- Sn4Ga2Li3 (10-17) (space group P63/mmc): ML-r2SCAN+rVV10 γ_surf 0.74 J/m²
- TaOCl2 (2L): ML-r2SCAN+rVV10 (remark: this method failed a lab check) energy per unit area required to separate the layers 0.227 J/m²
- HfZn2/Si(111) Schottky junction, with C segregated at the interface: ML-DFT (r2SCAN) areal energy density of the interface 0.58 J/m²
- Ag3NiLa4 (space group P4/mmm): ML-DFT (r2SCAN) E_form -0.22 eV atom⁻¹
- Sn4ZnCo3La2 (space group P-4m2): ML-DFT (r2SCAN) intraband plasma frequency 2.22 eV
- Li2AuPtTi2 (space group P-6m2): ML-DFT (r2SCAN) intraband plasma frequency 3.10 eV
- Ag2InBS4 (space group I-4), Sn on In's site, in the growth that favours it most: ML-r2SCAN with HSE06 band edges (remark: further charges may be stable) midgap formation energy 0.61 eV
- Pt2Ga3/AlAs(001) Schottky junction: ML-r2SCAN with HSE06 band edges (remark: this method failed a lab check) φ_Bn 0.97 eV
- Ru alloyed with V (T = 900 K): ML-DFT (r2SCAN) segregation free energy at grain boundaries (ΔF_seg) -0.18 eV
- NaCS2 (space group C2/c): ML-DFT (r2SCAN) hole mass 1.85 mₑ
- Cu2RhMg (space group Pmm2): ML-DFT (r2SCAN) bulk modulus K 138 GPa
- Ti-terminated PbTiO3(100) (tetragonal perovskite structure)/W(110) interface: ML-r2SCAN+rVV10 with HSE06 band edges φ_Bn 0.41 eV
- Zr12Nb2VN15 (space group Immm): ML-DFT (r2SCAN) shear modulus μ 158 GPa
- tetragonal CuBSe2(101) on tetragonal SmSF(001): ML-r2SCAN+rVV10 (remark: this method failed a lab check) work per unit area to separate the interface into two free surfaces 0.65 J/m²
- crystalline Tc on top of amorphous Al2O3: ML-DFT (r2SCAN) (remark: a learned potential made the glass; this method failed a lab check) Φ_m,eff 4.51 eV
- Au4Ca2In (space group Immm): ML-DFT (r2SCAN) estimated band gap 0.00 eV